Estimated by a model fitted to DFT

* monoclinic zirconium oxide (ZrO$_2$) (P2$_1$/c, no. 14), migration of the tungsten interstitial, monoclinic, q=0: ML-hybrid DFT (HSE06) migration barrier 2.81 eV
* cubic elemental silicon (Si) (Fd$\bar{3}$m, no. 227), migration of the arsenic interstitial, diamond-cubic, q=+3: surrogate DFT (r2SCAN) migration barrier 1.41 eV
* tetragonal titanium(IV) oxide (TiO$_2$) (P4$_2$/mnm, no. 136), migration of the tellurium interstitial, rutile, q=0: ML-DFT (r2SCAN) migration barrier 1.12 eV
* tetragonal hafnium(IV) silicate (HfSiO$_4$) (I4$_1$/amd, no. 141), migration of the manganese interstitial, zircon-type, q=+3: surrogate hybrid DFT (HSE06) migration barrier 0.74 eV